Calculated results with some random noise added

Calculations on Mg occupying one Si site immediately neighbouring a vacancy left by a missing C atom in 4H-SiC with approximate HSE06 (remark: at or just beyond a band edge in HSE06) yield a transition level for +2/+1 relative to the VBM of -0.17 eV.

With approximate HSE06, we obtain for Hf occupying one Zr site and a single Ga atom replacing Zr side by side in monoclinic ZrO2 (remark: the host may rearrange around Ga_Zr–Hf_Zr(+1)) a +1/0 level, VBM-referenced of 0.82 eV.

With approximate HSE06, we obtain for the Se_Si-Cl_i pair in diamond cubic Si (Fd-3m) a complex binding energy, Se_Si(0) + Cl_i(+1) → Se_Si–Cl_i(+1) of 1.51 eV.

With approximate HSE06, we obtain for Fe_i(0) in HfZrO4 (Pc) (ordered ferroelectric, unpaired electrons: 2) an activation energy for migration (along [1 0 0]) of 1.88 eV.

Calculations on a nearest-neighbor pair of a vacant lanthanum site and silicon at a lanthanum site in hexagonal La2O3 with approximate HSE06 (remark: the host may rearrange around Si_La–v_La(+1); Si_La–v_La can rearrange into a lower defect; the host may rearrange around v_La(0)) yield a binding energy of the +1 complex of 1.05 eV.

Calculations on N on O's site next to N on O's site in rutile GeO2 (P42/mnm) with approximate HSE06 yield a neutral complex dissociation energy of -0.34 eV.

With approximate HSE06, we obtain for the oxygen vacancy beside strontium in place of one hafnium atom in ferroelectric orthorhombic HfO2 a neutral complex dissociation energy of 6.78 eV.

Calculations on Be on Ga's site next to Cd on Ga's site in wurtzite GaN with approximate HSE06 (remark: the host may rearrange around Be_Ga–Cd_Ga(+1)) yield a ε(+1/-1) above the valence band maximum of 0.65 eV.

Calculations on the Ga_Al-Zr_Al complex in α-Al2O3 with approximate HSE06 yield a +1/-1 charge-state transition energy above the VBM of 5.88 eV.

With approximate r2SCAN, we obtain for the Hf interstitial, q = 0 in GaP (F-43m) (zinc-blende, unpaired electrons: 2) a kinetic barrier to long-range diffusion (in all three dimensions) of 1.34 eV.

With approximate HSE06, we obtain for P on the C site beside N replacing a C atom in diamond (C) a transition level above valence band (+2/+1) of 1.99 eV.

With approximate HSE06, we obtain for the +1 state of Sb(i) in In0.5Ga0.5As, with In and Ga in alternate (001) planes (the real alloy is mostly random) (remark: The search reached its limit of time before it had tried every likely hop, so a lower path is likelier than usual) a diffusion barrier (along [1 0 0]) of 1.19 eV.

With approximate HSE06, we obtain for the N_O-Si_Hf pair in HfSiO4 (I41/amd) a transition level above valence band (0/-1) of 2.59 eV.

With approximate HSE06, we obtain for an extra, interstitial H atom in 2H-WSe2 an energy of the +1/0 transition above the valence band top of 1.33 eV.

With approximate HSE06, we obtain for a complex of titanium on the gallium site and a zirconium atom occupying a gallium site in beta-Ga2O3 (C2/m) a binding energy (attraction positive) for Ti_Ga(0) + Zr_Ga(+1) → Ti_Ga–Zr_Ga(+1) of -0.2 eV.

Calculations on F on O's site next to a vacancy of O in quartz (SiO2) (P3221) with approximate HSE06 (remark: the host may rearrange around F_O(0)) yield an energy gain upon F_O(0) + v_O(0) → F_O–v_O(0) of 1.36 eV.